{"compound": "MoN₂O₂S₂", "space_group": "C2/c", "method": "ML-HSE06", "estimated energy gap [eV]": 1.25}